ML estimates for real and hypothetical materials (not first-principles results).

When Sn on Cd's site in MgAl4Cd7Se14 [F-43m] (in the growth that favours it most) is calculated with ML-r2SCAN+rVV10 with HSE06 band edges (remark: further charges may be stable), the formation energy (E_F = E_g/2) is 0.57 eV.
When Vac_Be in tetragonal ordered BeTe₀.₇₅S₀.₂₅ [P4̄m2, #115] (at the chemical potential limit most favorable to the defect) is calculated with ML-r2SCAN with HSE06 band edges (remark: further charges may be stable), the formation energy (E_F = E_g/2) is 0.59 eV.
When Cuᵢ in rhombohedral silicon dioxide (SiO₂) [R3̄m, #166] is calculated with an ML model of the study of a defect (r2SCAN, against HSE06's band edges) (remark: further charges may be stable), the defect formation energy at mid-gap under the most favorable growth conditions is 2.12 eV.
When Si_B in hexagonal Na₃BSb₂ [P6̄, #174] (at the chemical potential limit most favorable to the defect) is calculated with ML-r2SCAN+rVV10 with HSE06 band edges (remark: further charges may be stable), the formation energy (E_F = E_g/2) is 1.49 eV.